Predictions of a model fitted to DFT for known or invented materials

Mg3RhBi2 (space group P-3, trigonal); ML-r²SCAN+rVV10; spectral reflectance R(λ) at 650 nm 49.0 %
TlLaGe2S6 (space group P2_1/c, monoclinic); ML-r²SCAN+rVV10; longitudinal wave velocity 3.27 km/s
La5V2Cu5 (space group Pc, monoclinic); ML-DFT (r2SCAN); imaginary dielectric function ε2 (interband only) at 1.25 eV 37.5
hexagonal Zr (10-11) on top of cubic ZnAl2O4 (110), coincidence cell 2; ML-r²SCAN+rVV10; interface dipole -0.43 eV
WMo2Cr (space group F-43m, cubic); ML-DFT (r2SCAN); universal anisotropy index A^U 0.271
Ge3Mg2Au2 (space group C2/m, monoclinic); ML-DFT (r2SCAN); spectral reflectance R(λ) at 450 nm 57.7 %
Zr3Ga8P2SeS (space group Cm); ML-DFT (r2SCAN); imaginary dielectric function ε2 (interband only) at 1 eV 31.9
Zr2Pt2Al (space group P4/mbm, tetragonal); ML-DFT (r2SCAN); average speed of sound 2.56 km/s